Neural-network predictions:

Formula  Space group  Functional  Directionally averaged lattice thermal conductivity κ_l at 300 K for a monoisotopic composition (Peierls–Boltzmann equation, r2SCAN) [W/(m·K)]
CsNbSi2O7  P4bm  ML-DFT-r2SCAN  2.1